Estimated by a model fitted to DFT

Compound & Space group & Case & Functional & Binding energy of the complex ((Mo$_\text{Hf}$-Sc$_\text{Hf}$)$^{2-}$ from Mo$_\text{Hf}^{-}$ + Sc$_\text{Hf}^{-}$, > 0 is attractive) [eV] \\
\hline
o-hafnium oxide & Pca2$_{1}$ & Sc–Mo defect pair (Sc$_\text{Hf}$–Mo$_\text{Hf}$) & ML-HSE & -0.09 \\